Approximate values from a learned model (not first-principles results)

ML-r2SCAN gives the (101) surface of AuCuPd4 (P4/mmm) an adsorption energy of N by r2SCAN of 0.56 eV. ML-r2SCAN predicts that the Mg6In2PdPtSe2(0001) surface (P-3m1, No. 164) has an adsorption energy of H2O by r2SCAN of -0.74 eV. an ML model of the study of adsorption in HSE06 (starting from r2SCAN's structures) predicts that the Mn3B(021) surface (Cmcm, No. 63) has an adsorption energy of H by HSE06 of -0.84 eV. an ML model of the study of adsorption in HSE06 (starting from r2SCAN's structures) predicts that the Sr6Ge2O9Te(110) surface (Fm-3m, No. 225) has an adsorption energy of CO by HSE06 of -0.99 eV. ML-RPBE predicts that the CoPtIn4(101) surface (P4/mmm, No. 123) has an adsorption energy of H by RPBE of -0.21 eV. an ML model of the study of adsorption in HSE06 (starting from r2SCAN's structures) predicts that the CoNiSi2(011) surface (P21/m, No. 11) has an adsorption energy of N by HSE06 of 0.30 eV. ML-RPBE gives the Ti8ON3(221) surface (Cmmm, No. 65) an adsorption energy of O by RPBE of -3.25 eV. an ML model of the study of adsorption in HSE06 (starting from r2SCAN's structures) predicts that the Hf2Mo3C4(0001) surface (P63/mmc, No. 194) has an adsorption energy of NH3 by HSE06 of -1.29 eV.